Rough figures, taken from calculations and perturbed at random

Within approximate HSE06, the S_O-Cu_i pair in m-HfO2 (remark: a level of S_O–Cu_i may be missing) is found to have a binding energy (positive if they attract) (S_O(0) + Cu_i(+2) → S_O–Cu_i(+2)) of 0.79 eV.